{"compound": "LiPuSbS₈Cl₉", "space_group": "C2", "method": "ML-r2SCAN+rVV10", "predicted VBM–CBM gap [eV]": 1.08}
{"compound": "Y₃MgGa₈IrPt₄", "space_group": "P4/mmm", "method": "ML-DFT-r2SCAN", "predicted VBM–CBM gap [eV]": 0.00}
{"compound": "LaNiGeN", "space_group": "P4/nmm", "method": "ML-DFT-r2SCAN", "predicted VBM–CBM gap [eV]": 0.00}
{"compound": "C₁₁H₉FNb₂", "space_group": "Fdd2", "method": "ML-r2SCAN+rVV10", "predicted VBM–CBM gap [eV]": 1.95}
{"compound": "LaCuTe₃S", "space_group": "C2/m", "method": "ML-r2SCAN+rVV10", "predicted VBM–CBM gap [eV]": 0.00}
{"compound": "Y₁₄Lu₂Hf₃Ru₂", "space_group": "Amm2", "method": "ML-DFT-r2SCAN", "predicted VBM–CBM gap [eV]": 0.00}
{"compound": "Y₈ThB₂N₄F₆", "space_group": "C2/m", "method": "ML-DFT-r2SCAN", "predicted VBM–CBM gap [eV]": 0.00}
{"compound": "NaHf₃N₄", "space_group": "I4/mmm", "method": "ML-DFT-r2SCAN", "predicted VBM–CBM gap [eV]": 0.00}
{"compound": "Ba₄Mg₄SnS₁₀", "space_group": "P1", "method": "ML-r2SCAN+rVV10", "predicted VBM–CBM gap [eV]": 2.34}
{"compound": "KCdZr₂F₁₁", "space_group": "C2/m", "method": "ML-r2SCAN+U", "predicted VBM–CBM gap [eV]": 6.58}
{"compound": "VZnCr₂N₄", "space_group": "Ibam", "method": "ML-DFT-r2SCAN", "predicted VBM–CBM gap [eV]": 0.00}
{"compound": "Rb₂LaNb₂O₇", "space_group": "Cmcm", "method": "ML-DFT-r2SCAN", "predicted VBM–CBM gap [eV]": 0.00}
{"compound": "Tb₅AlSb₂", "space_group": "P4mm", "method": "ML-r2SCAN+rVV10", "remark": "4f levels left out", "predicted VBM–CBM gap [eV]": 0.00}
{"compound": "Bi3CuO6", "space_group": "Cmc21", "method": "ML-DFT-r2SCAN", "predicted VBM–CBM gap [eV]": 0.16}
{"compound": "Mg₂AlS₄", "space_group": "C2/m", "method": "ML-DFT-r2SCAN", "predicted VBM–CBM gap [eV]": 1.61}
{"compound": "Pd₅Zn₂AlSi₂", "space_group": "P4mm", "method": "ML-DFT-r2SCAN", "predicted VBM–CBM gap [eV]": 0.00}
{"compound": "Zr2Zn2Cu2Ni2Sn5", "space_group": "R3m", "method": "ML-DFT-r2SCAN", "predicted VBM–CBM gap [eV]": 0.00}
{"compound": "In₂Ga₄Mg", "space_group": "Cmmm", "method": "ML-DFT-r2SCAN", "predicted VBM–CBM gap [eV]": 0.00}
{"compound": "HfZr2Ti3Ga3Ir3", "space_group": "P4mm", "method": "ML-DFT-r2SCAN", "predicted VBM–CBM gap [eV]": 0.00}
{"compound": "C₁₂H₁₄NaN₇O₃", "space_group": "C2/c", "method": "ML-r2SCAN+rVV10", "predicted VBM–CBM gap [eV]": 3.46}
{"compound": "La5Pr5Zr4O24", "space_group": "Imm2", "method": "ML-DFT-r2SCAN", "remark": "4f levels left out", "predicted VBM–CBM gap [eV]": 3.73}
{"compound": "Tm3N2", "space_group": "R32", "method": "ML-r2SCAN+rVV10", "remark": "4f levels left out", "predicted VBM–CBM gap [eV]": 0.00}
{"compound": "Mo₂GeO₅", "space_group": "P6₃/mmc", "method": "ML-DFT-r2SCAN", "predicted VBM–CBM gap [eV]": 0.10}
{"compound": "TmPdGa₂", "space_group": "Cmcm", "method": "ML-DFT-r2SCAN", "remark": "4f levels left out", "predicted VBM–CBM gap [eV]": 0.00}